Output of a DFT surrogate for real and hypothetical materials:

| compound | symmetry | method | ε$_{inf}$ |
|---|---|---|---|
| ZnSeO$_{4}$ | Pnma | ML-r²SCAN | 3.30 |
| AgH$_{2}$PO$_{4}$·H$_{2}$O | Pna2$_{1}$ | ML-r²SCAN | 2.68 |
| FeAs$_{4}$ | P2$_{1}$/c | ML-r²SCAN | 20.5 |
| LiYSe$_{2}$ | R-3m | ML-r²SCAN and r²SCAN+rVV10 | 6.01 |
| HgCd$_{3}$Se$_{4}$ | Pmn2$_{1}$ | ML-HSEsol | 6.71 |
| Ca$_{4}$TiSn$_{3}$Si$_{4}$O$_{20}$ | P-1 | ML-PBE0 | 3.18 |
| GdCr$_{3}$BiTe$_{6}$S$_{6}$ | P2$_{1}$/c | ML-r²SCAN and r²SCAN+rVV10 | 13.1 |
| K$_{2}$Ba$_{2}$OTe$_{2}$ | I4/mmm | ML-HSE | 4.22 |